formula; space group; functional; result
amorphous Ti31Ta27Si23Mg19 oxynitride with 40% N; -; an ML model of a learned potential; density 5.09 g/cm³
HgMg₂F₆; P4₂/mnm, #136; ML-r2SCANh; formation energy -3.09 eV per atom
TiAgScO₄; C2, #5; ML-r2SCAN meta-GGA; formation energy -2.80 eV per atom
CsHf2O3N; Imm2; ML-r2SCAN meta-GGA; predicted band gap 3.65 eV